Learned estimates of DFT results for known or invented materials.

With ML-r²SCAN, we obtain for orthorhombic TiRu₂P₃ (P2₁2₁2₁, orthorhombic) a Drude plasma frequency of 1.7 eV.
Calculations on Mn3Co2Ge5 (C2/m) with ML-r²SCAN yield a Drude plasma frequency of 2.6 eV.
Calculations on NY2Al9 (R-3m) with ML-r²SCAN yield a Drude plasma frequency of 4.3 eV.
Calculations on tetragonal YTiP (I4/mmm, tetragonal) with ML-r²SCAN yield a Drude plasma frequency of 2.6 eV.
With ML-r2SCAN+rVV10, we obtain for rhombohedral AgAs₂TeS₃ (R3̄m, rhombohedral) a Drude plasma frequency of 2.1 eV.
With ML-r²SCAN, we obtain for Ga2Mn3FeGe4 (P-4m2) a Drude plasma frequency of 2.6 eV.
With ML-r²SCAN, we obtain for orthorhombic Pr₁₂Mo₃N₁₀F₅ (Immm, orthorhombic) a Drude plasma frequency of 2.4 eV.
With ML-r²SCAN, we obtain for Ca6Mg5Zn12Rh2N9 (P4/mmm) a Drude plasma frequency of 2.9 eV.